Surrogate-model predictions

Calculations on P6/mmm LaCu2(10-11) on Cmcm TiSi2(001) with ML-r2SCAN+rVV10 yield an ideal work of separation of 2.52 J/m^2.
With ML-r2SCAN+rVV10, we obtain for Fm-3m Co2MnSi(110) on F-43m ZnSe(100) (remark: this method failed a lab check: work of separation) an ideal work of separation of 1.54 J/m^2.
Calculations on GaSe (0001) [P6_3/mmc] with a Sc2Si2O7 (110) overlayer with ML-r2SCAN+rVV10 yield an ideal work of separation of 0.31 J/m^2.
Calculations on HfIr3 (100) with a MoP2 (111) overlayer with ML-r2SCAN+rVV10 yield an ideal work of separation of 4.44 J/m^2.
Calculations on β-Co (111) with a Fe4N (111) overlayer with ML-r2SCAN+rVV10 yield an ideal work of separation of 5.08 J/m^2.
Calculations on AlAs (111)A with a Zr5Si3 (0001) overlayer with ML-r2SCAN+rVV10 (remark: this method failed a lab check: work of separation) yield an ideal work of separation of 2.6 J/m^2.
With ML-r2SCAN+rVV10, we obtain for the AgMg (110)/SrHfO3 (001) interface (remark: this method failed a lab check: a work of adhesion's change between two substrates) an ideal work of separation of 1.29 J/m^2.
With ML-r2SCAN+rVV10, we obtain for the TiN (001)/LaGaO3 (010) interface (remark: this method failed a lab check: a work of adhesion's change between two substrates) an ideal work of separation of 2.96 J/m^2.
With ML-r2SCAN+rVV10, we obtain for TiB2 (10-12) with a Be (0001) overlayer an ideal work of separation of 3.03 J/m^2.
With ML-r2SCAN+rVV10, we obtain for TiS3 (001) with a NaBr (110) overlayer an ideal work of separation of 0.24 J/m^2.
With ML-r2SCAN+rVV10, we obtain for CdTe (111)B with a NbB2 (0001) overlayer (remark: this method failed a lab check: work of separation) an ideal work of separation of 2.67 J/m^2.
With ML-r2SCAN+rVV10, we obtain for RuAs2 (010) with a MoO3 (100) overlayer an ideal work of separation of 0.86 J/m^2.
With ML-r2SCAN+rVV10, we obtain for BaCu2Se2 (001) with an AlF3 (0001) overlayer an ideal work of separation of 0.98 J/m^2.
With ML-r2SCAN+rVV10, we obtain for SrZn2P2 (0001) with a TiAl (001) overlayer (remark: this method failed a lab check: work of separation) an ideal work of separation of 2.77 J/m^2.
With ML-r2SCAN+rVV10, we obtain for CaGa4O7 (100) with a MnPt (110) overlayer (remark: this method failed a lab check: work of separation) an ideal work of separation of 1.95 J/m^2.
Calculations on R-3 SbI3(01-12) on Fm-3m AgCl(100) with ML-r2SCAN+rVV10 yield an ideal work of separation of 0.37 J/m^2.
With ML-r2SCAN+rVV10, we obtain for Pb2OClF (010) with a SrHfO3 (010) overlayer an ideal work of separation of 0.56 J/m^2.
With ML-r2SCAN+rVV10, we obtain for MgB2 (10-11) with a Hf3Si2 (110) overlayer an ideal work of separation of 3.95 J/m^2.
With ML-r2SCAN+rVV10, we obtain for Ni3Si (110) with a TaO2 (100) overlayer an ideal work of separation of 2.01 J/m^2.
Calculations on Ni(001) on TaN(10−11) (ε-TaN structure) with ML-r2SCAN+rVV10 (remark: this method has passed no lab check, and failed one on pairs that react) yield an ideal work of separation of 3.81 J/m^2.
With ML-r2SCAN+rVV10, we obtain for Zr3AlN (010) with a cubic TaN (100) overlayer an ideal work of separation of 3.4 J/m^2.
Calculations on Pnma IrGe(011) on P-6m2 ZrTe(10-11) with ML-r2SCAN+rVV10 yield an ideal work of separation of 2.8 J/m^2.
Calculations on PdGe (011) with a PdCu3 (100) overlayer with ML-r2SCAN+rVV10 yield an ideal work of separation of 2.66 J/m^2.
With ML-r2SCAN+rVV10, we obtain for BiInO3 (100) with an AlAs (110) overlayer an ideal work of separation of 1.87 J/m^2.
Calculations on Ni3S2 (10-11) with an YZn (110) overlayer with ML-r2SCAN+rVV10 yield an ideal work of separation of 2.47 J/m^2.
Calculations on P-3m1 SrMg2Bi2(0001) on F-43m InP(111)B with ML-r2SCAN+rVV10 yield an ideal work of separation of 1.24 J/m^2.
Calculations on ZnCl2 (100) with a TaIrTe4 (001) overlayer with ML-r2SCAN+rVV10 (remark: this method failed a lab check: work of separation) yield an ideal work of separation of 0.37 J/m^2.
Calculations on Ta2AlC (0001) with a Mo3Si (100) overlayer with ML-r2SCAN+rVV10 yield an ideal work of separation of 4.96 J/m^2.
With ML-r2SCAN+rVV10, we obtain for TaS2 (0001) with a RuAl (111) overlayer an ideal work of separation of 2.23 J/m^2.
With ML-r2SCAN+rVV10, we obtain for R-3m KPrTe2(0001) on R3m InSe(0001) an ideal work of separation of 0.23 J/m^2.
With ML-r2SCAN+rVV10, we obtain for Fm-3m Al(110) on I4/m Nb4N5(100) an ideal work of separation of 1.91 J/m^2.
With ML-r2SCAN+rVV10, we obtain for KLaTe2 (10-11) with a monoclinic ZrO2 (110) overlayer an ideal work of separation of 0.57 J/m^2.